Surrogate-model predictions

InGaAs2 (space group P-4m2), W atom at an interstitial site [+2], ordered zinc-blende by estimated HSE06 -> rate-limiting migration barrier 0.99 eV
ZnS (space group F-43m), vacancy-mediated Se diffusion, zinc-blende, on S's site, paired with a vacancy of S, charge 0 by ML-predicted r2SCAN -> activation energy for migration 2.68 eV
Cu2O (space group Pn-3m), migration of interstitial cobalt, cuprite, charge +2 by surrogate r2SCAN -> activation energy for migration 0.61 eV
GaP, W_int in the +2 charge state, zinc-blende by ML-estimated HSE06 -> migration enthalpy 1.56 eV
TiC, Au_Ti with a neighbouring V_Ti, rock-salt by ML-estimated r2SCAN -> diffusion barrier 5.19 eV
SiGe (space group F-43m), La migration by the interstitial mechanism, ordered zinc-blende, charge +3 by ML-predicted HSE06 -> hopping barrier for long-range diffusion 1.57 eV
TiO2, Mo_i [+2], anatase by estimated r2SCAN -> migration enthalpy 1.48 eV
Y3Al5O12 (space group Ia-3d), As_int with charge +3, garnet by ML-predicted r2SCAN -> long-range migration barrier 1.23 eV
SiC (space group P63mc), N migration by the interstitial mechanism, 4H, charge -3 by ML-estimated r2SCAN -> migration enthalpy 2.47 eV
GaN, interstitial Mn atom in the 0 charge state, wurtzite by ML-predicted r2SCAN -> migration barrier 0.83 eV
InP (space group F-43m), interstitial Ni atom, q = 0, zinc-blende by estimated r2SCAN -> migration barrier 0.7 eV
litharge-type SnO, Zr on interstitial sites with charge +2 by ML-r2SCAN -> energy barrier for diffusion (excluding formation) 1.06 eV
fluorite CaF2, S atom at an interstitial site [-2] by ML-predicted r2SCAN -> migration barrier 1.12 eV
CoSi2 (space group Fm-3m), Cu migration by the vacancy mechanism, fluorite-type, on Si's site, paired with a vacancy of Si by ML-predicted r2SCAN -> long-range migration barrier 1.68 eV
MoS2, Ru in interstitial configuration, q = 0, bulk 2H by ML-predicted HSE06 -> migration barrier 1.35 eV
HfO2, interstitial Au atoms, q = 0, polar orthorhombic by estimated r2SCAN -> kinetic barrier to long-range diffusion 1.33 eV